A (102) slab of ordered Mg0.5Hg0.25Zn0.25Se (No. 121) was studied in ML-r²SCAN+rVV10, where its VBM depth below vacuum equals 6.11 eV.
The (01-1) surface of Cs3KHf2CoC6N9 (P1) was studied in ML-r2SCAN, where its VBM depth below vacuum equals 4.01 eV.
Within ML-r²SCAN+rVV10, the (100) surface of La3Ni2BiO8 (Cmm2) is found to have a VBM depth below vacuum of 4.54 eV.
Within ML-r²SCAN+U+rVV10, a (01-1) slab of magnesium vanadium oxide (MgV2O6) (No. 2) is found to have a VBM depth below vacuum of 8.51 eV.
Within ML-r²SCAN+rVV10, a (010) slab of MgAlInTeHCl3 (No. 58) is found to have a VBM depth below vacuum of 5.65 eV.
A (10-11) slab of Cu7HgTeI7 (No. 160) was studied in ML-r²SCAN+D4, where its VBM depth below vacuum equals 4.92 eV.
Within ML-r2SCAN, the (150) surface of Hf2Sn3O10 (Pca21) is found to have a VBM depth below vacuum of 7.15 eV.
Within ML-r²SCAN+rVV10, a (102) slab of ordered CdTe0.5Se0.25S0.25 (No. 121) is found to have a VBM depth below vacuum of 5.76 eV.
Within ML-r2SCAN, a (01-11) slab of Pm2HfSiO7 (No. 150) (remark: 4f levels left out) is found to have a VBM depth below vacuum of 6.20 eV.
Within ML-r2SCAN, the (100) surface of Co2GaO2(BO3) (P21) is found to have a VBM depth below vacuum of 4.99 eV.
A (20-1) slab of silver nickel vanadium oxide (AgNiVO4) (No. 15) was studied in ML-r2SCAN, where its VBM depth below vacuum equals 6.00 eV.
A (100) slab of potassium lithium fluoride (K2LiF4) (No. 64) was studied in ML-r2SCAN, where its VBM depth below vacuum equals 6.48 eV.
The (0001) surface of TiW2O8 (P-3m1) was studied in ML-r2SCAN, where its VBM depth below vacuum equals 9.31 eV.
A (011) slab of Gd2NF3 (No. 72) was studied in ML-r²SCAN+rVV10, where its VBM depth below vacuum equals 4.85 eV.
A (001) slab of indium telluride (In2Te5) (No. 14) was studied in ML-r²SCAN+rVV10, where its VBM depth below vacuum equals 5.27 eV.
A (301) slab of AsCl5 (No. 129) was studied in ML-r²SCAN+rVV10, where its VBM depth below vacuum equals 7.34 eV.
Within ML-r2SCAN, a (010) slab of SrSO4 (No. 63) is found to have a VBM depth below vacuum of 7.32 eV.
Within ML-r2SCAN, a (001) slab of thallium yttrium manganese selenide (TlYMnSe3) (No. 63) is found to have a VBM depth below vacuum of 5.13 eV.
Within ML-r²SCAN+rVV10, a (11-1) slab of Sn2VO4F (No. 4) is found to have a VBM depth below vacuum of 5.50 eV.
Within ML-r2SCAN, a (010) slab of barium magnesium fluoride (BaMgF4) (No. 36) is found to have a VBM depth below vacuum of 8.60 eV.
Within ML-r²SCAN+rVV10, a (001) slab of cesium cadmium oxide (Cs2Cd2O3) (No. 12) is found to have a VBM depth below vacuum of 2.66 eV.
A (10-2) slab of ZnSnGe2O6 (No. 15) was studied in ML-r2SCAN, where its VBM depth below vacuum equals 6.08 eV.
A (10-10) slab of lithium zinc nitride (LiZnN) (No. 186) was studied in ML-r²SCAN+rVV10, where its VBM depth below vacuum equals 3.09 eV.
A (10-12) slab of ordered Ba1.5Ca0.5PbO3 (No. 164) was studied in ML-r2SCAN, where its VBM depth below vacuum equals 3.82 eV.